Rough figures, taken from calculations and perturbed at random

Task: estimate the approximate HSE06 result for a vacancy on the Al sublattice in alpha-alumina (R3̄c, #167) (remark: v_Al(+3) can rearrange into a lower defect; the host may rearrange around v_Al(+3); v_Al(+2) can rearrange into a lower defect; the host may rearrange around v_Al(+2); v_Al can rearrange into a lower defect).
Answer: (+3/+2) thermodynamic transition level below the conduction band edge 8.46 eV